ML estimates for real and hypothetical materials.

When amorphous Co36B26Fe17Nb21 is calculated with ML-r²SCAN (remark: a learned potential made the glass; the modulus is about 15% above a fully relaxed glass's), the Young's modulus is 194 GPa.
When amorphous Si0.7Ga0.3O1.85 on In2AsP is calculated with ML-r²SCAN with hybrid band edges (remark: a learned potential made the glass; this method failed a lab check), the electron tunneling barrier is 3.41 eV.
We ran ML-r²SCAN on GdYO3 [Pnma] and found that its average lattice thermal conductivity κL at room temperature without isotope scattering (Boltzmann transport equation, r2SCAN) is 1.78 W/m·K.
When the (101) surface plane of HfTaMoBi [#139] is calculated with ML-r²SCAN, the work function φ is 4.03 eV.
When the (100) surface plane of Tl4ThTe4 [#12] (from the bulk band edges) is calculated with ML-HSE, the valence band maximum below the vacuum level is 4.34 eV.
We ran ML-r²SCAN on a-Si15La13.4Y12.2O41.6N17.8 (remark: a learned potential made the glass) and found that its formation energy per atom is -2.85 eV/atom.
We ran ML-r²SCAN+rVV10 on a-Si-Ge-Te (29 at.% Ge and 20 at.% Te, balance Si) (remark: a learned potential made the glass) and found that its mass density (ρ) is 4.19 g/cm³.
We ran ML-r²SCAN+rVV10 on Bi2Se3(0001) [R-3m] covered by GaSb(110) [F-43m] (remark: this method failed a lab check) and found that its interface separation energy is 0.24 J/m2.